Machine-learning estimates, not calculations

molybdenite (MoS2) (space group P63/mmc), Be_i defect immediately neighbouring an extra Mn atom between lattice sites
functional: ML-HSE06
fixed-charge binding energy (q = 0): 0.76 eV

zinc-blende InP, Ga on P's site next to W on In's site
functional: ML-estimated HSE06
neutral complex dissociation energy: 2.18 eV

wurtzite GaN (space group P63mc), first-neighbour pair formed by a single C atom replacing Ga and interstitial Cu
functional: ML-estimated HSE06
binding energy (positive if they attract) (C_Ga(+1) + Cu_i(+1) → C_Ga–Cu_i(+2)): 0.85 eV

hafnon, HfSiO4, interstitial F atom directly beside Cl substituting for O
functional: ML-HSE06
binding energy when E_F lies at the valence band's top: 0.84 eV

alpha-Ge, first-neighbour pair formed by F on the Ge sublattice and a single Cr interstitial
functional: ML-HSE06
binding energy for all-neutral constituents: 2.08 eV

monoclinic HfO2, interstitial Be next to interstitial Cu
functional: ML-estimated HSE06
binding energy in the neutral charge state: 0.61 eV

4H-SiC, complex of Te at a Si site and Ti in place of one Si atom
functional: ML-predicted HSE06
binding energy of the complex formed via Te_Si(+1) + Ti_Si(0) → Te_Si–Ti_Si(+1): 0.42 eV

HfZrO4 (space group Pc), La substituting for Hf next to Mg at a Zr site, an ordered alloy
functional: ML-HSE06
binding energy of the pair in charge state -3: -0.17 eV

sinoite (Si2N2O), nearest-neighbor pair of a Co_i interstitial and zinc on the silicon site
functional: ML-estimated HSE06
binding energy (positive if they attract) (between neutral defects): 6.27 eV

rhombohedral LaAlO3 (space group R-3c), In in place of one La atom paired with Mg on the Al site
functional: ML-estimated HSE06
binding energy in the neutral charge state: 0.38 eV

beta-Ga2O3 (space group C2/m), complex of a fluorine atom occupying an oxygen site and an extra, interstitial chlorine atom
functional: estimated HSE06
binding energy of the neutral pair: 1.82 eV

diamond cubic silicon, defect pair of an interstitial vanadium atom and a substitutional Sb dopant
functional: ML-estimated HSE06
E_bind for Sb_{Si}⁺¹ + vanadiumᵢ⁰ + e⁻ ⇌ (Sb_{Si}-vanadiumᵢ)⁰ (energy cost of separating the pair): 0.34 eV

theta-Al2O3 (space group No. 12), pair made of an yttrium-for-aluminum substitution and the vanadium interstitial
functional: estimated DFT-HSE06
binding energy of the complex for (Y(Al)-vanadium(i)) (q = -1) formed from Y(Al) (q = 0) + vanadium(i) (q = -1) (positive if bound): 0.75 eV

rutile GeO2 (space group P42/mnm), Zr on Ge's site next to a vacancy of O
functional: ML-HSE06
charge-conserving binding energy for Zr_Ge(0) + v_O(0) → Zr_Ge–v_O(0): 0.04 eV

cuprite Cu2O, Fe on the Cu sublattice with a single C interstitial as its nearest neighbour
functional: estimated HSE06
binding energy (positive if they attract) (between neutral defects): 1.32 eV

In0.5Ga0.5As, with In and Ga in alternate (001) planes (the real alloy is mostly random), Cl on As's site next to La on Ga's site
functional: estimated HSE06
binding energy (positive if they attract) (Cl_As(0) + La_Ga(0) → Cl_As–La_Ga(0)): 0.65 eV

cubic BAs (space group F-43m), nearest-neighbour pair of an extra H atom between lattice sites and Na at an interstitial site
functional: ML-predicted HSE06
complex binding energy, H_i(+1) + Na_i(+1) → H_i–Na_i(+2): -0.19 eV

zinc-blende SiGe, Bi_Si substitutional defect paired with one Sb atom in place of a host Si atom at nearest-neighbour distance, an ordered alloy
functional: ML-estimated HSE06
stabilization energy of the pair in Bi_Si(+1) + Sb_Si(+1) → Bi_Si–Sb_Si(+2): -0.33 eV

zinc-blende GaAs (space group F-43m), Si_Ga-Zr_Ga complex
functional: ML-HSE06
pair binding energy (Si_Ga(+1) + Zr_Ga(+1) → Si_Ga–Zr_Ga(+2)): -0.26 eV

bixbyite Sc2O3, P on the O sublattice directly beside interstitial H
functional: surrogate HSE06
binding energy (positive if they attract) (P_O(-1) + H_i(+1) → P_O–H_i(0)): 1.49 eV

crystalline InGaZnO4, with Ga and Zn ordered in rows, 1NN complex of Zr at a site normally held by In with Ge occupying one Ga site
functional: ML-predicted HSE06
pair binding energy for a Fermi level at mid-gap: -0.22 eV

baddeleyite (ZrO2), Cl on O's site next to interstitial C
functional: estimated HSE06
binding energy (attraction positive) for Cl_O(-1) + C_i(-2) → Cl_O–C_i(-3): 0.49 eV

zinc-blende BN, F_N-In_B complex
functional: ML-estimated HSE06
binding energy of the -2 complex: 3.02 eV

rutile SnO2 (space group P42/mnm), Zr on Sn's site next to interstitial vanadium (V, which isn't a vacancy)
functional: estimated HSE06
E_bind (positive means attraction) for Zr(Sn)^0 + vanadium(i)^+ -> (Zr(Sn)–vanadium(i))^+: 0.35 eV

bixbyite In2O3, complex of a C_In substitution and a C atom occupying an O site
functional: ML-estimated HSE06
complex binding energy for total charge +3: 2.87 eV

bulk 2H-WSe2, substitutional Be on the W site immediately neighbouring one Be atom in place of a host W atom
functional: ML-HSE06
complex binding energy, Be_W(-1) + Be_W(0) → Be_W–Be_W(-1): 1.07 eV

anatase TiO2, chromium interstitial beside a missing oxygen atom
functional: ML-HSE06
reaction energy gain for v_O(+2) + Cr_i(0) → v_O–Cr_i(+2): 0.5 eV

diamond, nearest-neighbour configuration of a single Mn interstitial and Ga at a site normally held by C
functional: ML-estimated HSE06
binding energy evaluated at mid-gap: 2.37 eV

α-quartz SiO2 (space group P3221), Be on Si's site next to P on Si's site
functional: ML-estimated HSE06
binding energy of the pair in charge state -3: -0.74 eV

MgO (space group Fm-3m), complex of As on the O site and a La atom occupying a Mg site
functional: ML-predicted HSE06
energy lowering upon pairing, As_O(+1) + La_Mg(+1) → As_O–La_Mg(+2): -0.17 eV

wurtzite AlN (space group P63mc), nearest-neighbour pair of a single Ga atom replacing Al and a single Ni interstitial
functional: estimated HSE06
binding energy (positive if they attract) (Ga_Al(0) + Ni_i(+1) → Ga_Al–Ni_i(+1)): 0.05 eV

β-Si3N4, 1NN complex of one C atom in place of a host Si atom with one Y atom in place of a host Si atom
functional: estimated HSE06
binding energy (positive if they attract) (Fermi level at mid-gap): 0.95 eV